Machine-learning estimates, not calculations

ML-predicted r2SCAN+rVV10 run on Fm-3m ZrN(100) on R-3 BaSnF6(10-10) (remark: this method failed a lab check: work of separation) finished: W_sep = 1.46 J/m^2